formula, space group, method, "maximum clamped-film piezoelectric constant e31,f [C/m²]"
RbPb(CO3)F, P1, ML-r2SCAN meta-GGA, 0.55
CuSnWO6, P42nm, ML-PBEsol+U, 0.46
Zr12Sn3MoO32, I-43m, ML-r2SCAN meta-GGA, 3.30
BaPtIrO6, P312, ML-r²SCAN and HSE06, 0.351
Mg4NbGa2SbO12, R3, ML-r2SCAN meta-GGA, 1.26
MgCdHg2Se4, I-42m, ML-r²SCAN+rVV10 and r²SCAN, 0.44
BaTaPO6, P312, ML-r2SCAN meta-GGA, 0.52
In5O9, P1, ML-r²SCAN+U and HSE06, 1.33
BaCa2Al6O12, P-6, ML-r2SCAN meta-GGA, 0.356
Ag3NbSe3S, R3m, ML-r2SCAN meta-GGA, 0.097
CuGa2VN4, Pc, ML-r2SCAN meta-GGA, 0.69
Cu3TaTe3S, R3m, ML-r²SCAN+rVV10 and r²SCAN, 0.143
Sr2PbS4, Ama2, ML-r²SCAN+rVV10 and r²SCAN, 0.91
KSn3O(PO4)(P2O7)2, Cm, ML-r2SCAN meta-GGA, 0.327
β-calcium tetraborate, -, ML-r2SCAN meta-GGA, 0.98
MgCdZn2Se4, I-42m, ML-r²SCAN+rVV10 and r²SCAN, 0.159
Li2BeGeS4, Pmn21, ML-r2SCAN meta-GGA, 0.213
BaScON, Pmc21, ML-r2SCAN meta-GGA, 1.36
Rb2LiSbO4, Cmc21, ML-r2SCAN meta-GGA, 0.334
Fe2Hf5O13, R3, ML-r2SCAN meta-GGA, 0.72
Pb3Zn3(PtO6)(PO4)2, P321, ML-r2SCAN meta-GGA, 0.92
HgAl4Sb4S, R3m, ML-r²SCAN+rVV10 and r²SCAN, 0.150
SrHg3Cu2O6, Cm, ML-r²SCAN and HSE06, 0.121
ScGa(PO4)2, I-4m2, ML-r2SCAN meta-GGA, 0.43
Ag2MgSnSe2S2, Cc, ML-r²SCAN+rVV10 and r²SCAN, 0.39
ZnHg2Bi6Te3S9, Fmm2, ML-r²SCAN+rVV10 and r²SCAN, 0.90
MoSeO, P63mc, ML-r²SCAN+rVV10 and r²SCAN, 0.38
La3MgInS7, P63, ML-r2SCAN meta-GGA, 0.94
TiY7O12, Pna21, ML-r²SCAN+U and HSE06, 0.137
HfTe2O8, P213, ML-r2SCAN meta-GGA, 0.159
Cd2Br3Cl, Pm, ML-r²SCAN+rVV10 and r²SCAN, 0.057